Output of a DFT surrogate for possibly hypothetical materials (not simulated directly)

We ran ML-r2SCAN+rVV10 on tetragonal In(101)/trigonal La2O3(0001) (remark: this method failed a lab check) and found that its work of separation is 0.58 J/m².